Within ML-r2SCAN + spin-orbit coupling, K10O3Br4 in I4/mmm is found to have a spin-splitting parameter α of the conduction band of 0.000 eV Å.
Within ML-r2SCAN + spin-orbit coupling, BrF6O2Sb in P2/c is found to have a valence-band spin splitting of 0.0 meV.
Within ML-r2SCAN+rVV10 and r2SCAN, Sr3AcAl2AsP4 in P4/mnc is found to have an integrated intensity of the strongest infrared absorption band of 1442 km/mol.
Within ML-r2SCAN shifted to the HSE06 gap, CrCs2O4 in Pnma is found to have a limiting efficiency of a 0.5-micrometre-thick solar cell based on the direct absorption spectrum of 0 %.
GaHfPt2 in P63/mmc was studied in ML-DFT-r2SCAN, where its crystal density equals 16 g/cm³.
Os2Si2Y in I4/mmm was studied in ML-r2SCAN+rVV10, where its Js equals 0.03 T.
Ge4VW in Cm was studied in ML-DFT-r2SCAN, where its volume scaling exponent of the magnetic moment equals 6.5.
Within ML-r2SCAN+U, Ag2LuO4 in C2/c is found to have a net spin moment of 0.00 μB/atom.